Estimated by a model fitted to DFT

## bixbyite indium(III) oxide, Fe at the In position adjacent to Mo at the In position
estimated HSE06 results
remark: shallow levels aren't counted
transition level above valence band (+3/+2): 1.22 eV

## cubic diamond (carbon), substitutional Sn impurity adjacent to Cr in an interstitial position
estimated HSE06 results
remark: shallow levels aren't counted
transition level above valence band (+1/0): 3.46 eV

## A-lanthana, Br at the O position adjacent to C at the La position
ML-predicted HSE06 results
binding energy (positive if they attract) (Br_O(+1) + C_La(-4) → Br_O–C_La(-3)): 2.23 eV

## BN (boron nitride) in F-43m, In at the B position adjacent to a vacant N site
ML-predicted HSE06 results
remark: shallow levels aren't counted
transition level below conduction band (+2/+1): 5.1 eV

## wurtzite gallium nitride, In at the Ga position adjacent to Cr in an interstitial position
surrogate HSE06 results
binding energy (positive if they attract) (In_Ga(0) + Cr_i(0) → In_Ga–Cr_i(0)): 0.13 eV

## zinc-blende gallium antimonide in F-43m, O at the Sb position adjacent to Te at the Sb position
estimated HSE06 results
remark: shallow levels aren't counted
transition level above valence band (+2/0): 0.12 eV

## ferroelectric orthorhombic hafnia, B at the Hf position adjacent to N at the O position
ML-estimated HSE06 results
binding energy (positive if they attract) (B_Hf(-1) + N_O(+3) → B_Hf–N_O(+2)): 3.18 eV

## zinc-blende SiGe in F-43m, Mn on Si's site next to O on Ge's site, an ordered alloy
ML-HSE06 results
binding energy (positive if they attract) (Mn_Si(0) + O_Ge(+1) → Mn_Si–O_Ge(+1)): 1.54 eV

## 4H-silicon carbide in P6_3mc, F at the C position adjacent to Zn at the C position
ML-predicted HSE06 results
remark: shallow levels aren't counted
transition level above valence band (0/-1): 1.81 eV

## Ru in P63/mmc, Na migration by the vacancy mechanism, hcp, on Ru's site, paired with a vacancy of Ru
surrogate r²SCAN results
migration barrier: 2.46 eV

## monoclinic ZrO2 in P21/c, As on Zr's site next to a vacancy of O
surrogate HSE06 results
binding energy (positive if they attract) (As_Zr(-1) + v_O(0) → As_Zr–v_O(-1)): 1.63 eV

## wurtzite zinc oxide, P at the Zn position adjacent to Sn at the Zn position
ML-predicted HSE06 results
remark: shallow levels aren't counted
transition level above valence band (+2/+1): 1.99 eV

## TiO2 in I41/amd, Ru migration by the interstitial mechanism, anatase, charge 0
ML-predicted r²SCAN results
migration barrier: 1.5 eV

## Ge (germanium) in Fd-3m, diffusion of the Sb_Ge-Va_Ge complex, diamond-cubic, charge state -1
ML-HSE06 results
migration barrier: 0.94 eV

## ZB indium phosphide, Cl in an interstitial position adjacent to Mn in an interstitial position
surrogate HSE06 results
binding energy (positive if they attract) (Cl_i(+1) + Mn_i(+1) → Cl_i–Mn_i(+2)): 0.36 eV

## ordered Hf0.5Zr0.5O2 in Pc, I at the O position adjacent to Sr at the Zr position, compositionally ordered alloy
estimated HSE06 results
binding energy (positive if they attract) (Fermi level at the conduction band's bottom): 0.44 eV